ML estimates for materials that may not exist (not simulated directly)

crystal; symmetry; system; theory; remark; result
BaZn₃S₄; P2, No. 3; temperature: 300 K; ML-r2SCAN+rVV10; -; κ_L (isotopically pure) 1.93 W/mK
ZrMn₃; Pm3̄m, No. 221; -; ML-r2SCAN; -; electrical resistivity at 300 K 45.6 micro-ohm cm
Ga₀.₁₂₅In₀.₈₇₅As–Zn₀.₇₅Mg₀.₂₅S heterointerface, (001) orientation, at the in-plane lattice constant of InAs; -; -; ML-HSE06 + spin-orbit coupling; this method failed a lab check; ΔE_c (Mg₀.₂₅Zn₀.₇₅S relative to In₀.₈₇₅Ga₀.₁₂₅As) 0.84 eV
K2Na2ZrCu4SeS5; P21/c; -; ML-r2SCAN+rVV10; -; estimated VBM–CBM gap 1.32 eV